formula	space group	theory	energy separation of the spin-split conduction bands [meV]
V2YInI6	R3	ML-r²SCAN with spin–orbit coupling	5.5
Ag₂As₈I₆Zn₇	Amm2	ML-r²SCAN with spin–orbit coupling	0.1
Br₂OTb	C2/m	ML-r²SCAN with spin–orbit coupling	0.0
CaAuPuS3	Cmcm	ML-r²SCAN with spin–orbit coupling	0.0
Cs2SnI2Cl2	I4/mmm	ML-r²SCAN with spin–orbit coupling	0.0
CuKO₄Sc₂	P6̄m2	ML-r²SCAN with spin–orbit coupling	0.0
CaF₄Y	C2	ML-r²SCAN with spin–orbit coupling	0.0
BaTe₆U	P2₁/c	ML-r²SCAN with spin–orbit coupling	0.0